# Approximate values from a learned model (not calculations)

Pt2Ga3/CdTe(110) by ML-r2SCAN -> interface energy 0.76 J/m²
ErAu/InGaP2(001) by ML-r2SCAN -> interface energy -0.53 J/m²
PtAl2/AlP(001) by ML-r2SCAN -> interface energy 1.14 J/m²
VSi2/CdS(10-10) by ML-r2SCAN -> interface energy 1.57 J/m²
Sn on Cd2SeTe(110) by ML-r2SCAN -> interface energy 0.38 J/m²
LaIr2/AlGaN2(10-10) by ML-r2SCAN -> interface energy 1.26 J/m²
TaPd3 on Ge(001) by ML-r2SCAN -> interface energy 0.42 J/m²
Ru2P/O-terminated diamond(111) by ML-r2SCAN -> interface energy -2.74 J/m²
Er5Si3 on c-BN(001) by ML-r2SCAN -> interface energy 2.81 J/m²
NbNi3/c-BN(001) by ML-r2SCAN -> interface energy 3.89 J/m²
PtGe/BP(001) by ML-r2SCAN -> interface energy 0.82 J/m²
LaPd5/InP(110) by ML-r2SCAN -> interface energy -0.42 J/m²
BePd/Ge(001) by ML-r2SCAN -> interface energy 0.81 J/m²
TiN on ZnTe(001) by ML-r2SCAN -> interface energy 1.47 J/m²
Nb3Au on BAs(001) by ML-r2SCAN -> interface energy 0.88 J/m²
NiZn/Ga2AsSb(001) by ML-r2SCAN -> interface energy 0.82 J/m²
ZrC/Si(111) by ML-r2SCAN -> interface energy 0.77 J/m²
V/InGaAs2(110) by ML-r2SCAN -> interface energy 0.23 J/m²
Ta2B/InAs(001) by ML-r2SCAN -> interface energy 1.15 J/m²
VPt/Ga2AsSb(001) by ML-r2SCAN -> interface energy 0.78 J/m²
NbIr/Si(001), with interfacial Ca by ML-r2SCAN -> interface energy 0.13 J/m²
ZrIr3/BP(110) by ML-r2SCAN -> interface energy 1.30 J/m²
Cr3Si/6H-SiC(000-1) by ML-r2SCAN -> interface energy 2.78 J/m²
V/InAs(110) by ML-r2SCAN -> interface energy 0.15 J/m²